Machine-learning estimates, not calculations

α-quartz SiO$_2$, phosphorus on the silicon site next to a hydrogen interstitial defect
functional: surrogate HSE06
binding energy (positive if they attract) (Fermi level at the valence band's top): -1.18 eV

tetragonal rutile SnO$_2$, nitrogen on the oxygen site next to titanium on the tin site
functional: ML-HSE06
binding energy (positive if they attract) (N_O(-1) + Ti_Sn(0) → N_O–Ti_Sn(-1)): -0.02 eV

α-Al$_2$O$_3$ (space group R$\bar{3}$c), tin on the aluminum site next to yttrium on the aluminum site
functional: ML-HSE06
binding energy (positive if they attract) (Fermi level at the valence band's top): -0.29 eV

rutile GeO2 (space group P42/mnm), Sb on Ge's site next to Zr on Ge's site
functional: estimated HSE06
binding energy (positive if they attract) (Fermi level at mid-gap): 0.05 eV

hexagonal GaN, lutetium on the gallium site next to a sodium interstitial defect
functional: surrogate HSE06
binding energy (positive if they attract) (Fermi level at mid-gap): 0.1 eV

zinc-blende InP, chlorine on the phosphorus site next to iron on the indium site
functional: ML-estimated HSE06
binding energy (positive if they attract) (Cl_P(+2) + Fe_In(-1) → Cl_P–Fe_In(+1)): 1.13 eV

sphalerite-type CdTe, copper on the cadmium site next to a cobalt interstitial defect
functional: ML-HSE06
binding energy (positive if they attract) (Cu_Cd(-1) + Co_i(+1) → Cu_Cd–Co_i(0)): 0.49 eV

wurtzite AlN (space group P6$_3$mc), lanthanum on the aluminum site next to scandium on the aluminum site
functional: ML-estimated HSE06
binding energy (positive if they attract) (Fermi level at the valence band's top): 0.07 eV

h-BN, antisite nitrogen on the boron sublattice next to yttrium on the boron site
functional: estimated HSE06
binding energy (positive if they attract) (Fermi level at the conduction band's bottom): 2.21 eV

Cu2O (space group Pn-3m), Mg on Cu's site next to Y on Cu's site
functional: ML-predicted HSE06
binding energy (positive if they attract) (between neutral defects): 0.22 eV

monoclinic HfO$_2$, phosphorus on the hafnium site next to tungsten on the hafnium site
functional: ML-predicted HSE06
binding energy (positive if they attract) (Fermi level at mid-gap): 0.33 eV

cubic Sc2O3 (space group Ia-3), interstitial N next to interstitial Ni
functional: surrogate HSE06
binding energy (positive if they attract) (between neutral defects): 1.91 eV

c-Si, nitrogen interstitial defect next to a vanadium interstitial defect
functional: ML-HSE06
binding energy (positive if they attract) (Fermi level at the valence band's top): 1.2 eV

bixbyite In$_2$O$_3$ (space group Ia$\bar{3}$), tungsten on the indium site next to a carbon interstitial defect
functional: ML-estimated HSE06
binding energy (positive if they attract) (W_In(+3) + C_i(0) → W_In–C_i(+3)): 0.84 eV

A-type La$_2$O$_3$, iron on the lanthanum site next to silicon on the oxygen site
functional: estimated HSE06
binding energy (positive if they attract) (Fe_La(+1) + Si_O(+6) → Fe_La–Si_O(+7)): 0.61 eV

zinc-blende GaSb, barium on the gallium site next to carbon on the antimony site
functional: estimated HSE06
binding energy (positive if they attract) (Fermi level at mid-gap): 0.41 eV

tetragonal SrTiO$_3$, beryllium on the strontium site next to cadmium on the titanium site
functional: estimated HSE06
binding energy (positive if they attract) (Be_Sr(0) + Cd_Ti(-2) → Be_Sr–Cd_Ti(-2)): 0.24 eV

wurtzite BeO, strontium on the beryllium site next to a nitrogen interstitial defect
functional: estimated HSE06
binding energy (positive if they attract) (Sr_Be(0) + N_i(-3) → Sr_Be–N_i(-3)): 1.17 eV

Si2N2O (space group Cmc21), As on O's site next to S on O's site
functional: ML-estimated HSE06
binding energy (positive if they attract) (As_O(+1) + S_O(0) → As_O–S_O(+1)): 0.7 eV

4H-SiC, cobalt interstitial defect next to a vanadium interstitial defect
functional: ML-predicted HSE06
binding energy (positive if they attract) (Co_i(+2) + vanadium_i(+2) → Co_i–vanadium_i(+4)): -0.95 eV

beta-Ga$_2$O$_3$, lithium on the gallium site next to rhenium on the gallium site
functional: ML-HSE06
binding energy (positive if they attract) (Li_Ga(-1) + Re_Ga(+3) → Li_Ga–Re_Ga(+2)): 2.41 eV

wurtzite ZnO, copper on the zinc site next to zirconium on the zinc site
functional: estimated HSE06
binding energy (positive if they attract) (Cu_Zn(0) + Zr_Zn(+2) → Cu_Zn–Zr_Zn(+2)): 0.15 eV

hafnon (HfSiO$_4$), scandium on the silicon site next to zinc on the hafnium site
functional: surrogate HSE06
binding energy (positive if they attract) (Sc_Si(-1) + Zn_Hf(-1) → Sc_Si–Zn_Hf(-2)): 0.42 eV

diamond-cubic Ge (space group Fd$\bar{3}$m), substitutional indium atom next to a chlorine interstitial defect
functional: surrogate HSE06
binding energy (positive if they attract) (In_Ge(-1) + Cl_i(+1) → In_Ge–Cl_i(0)): 0.59 eV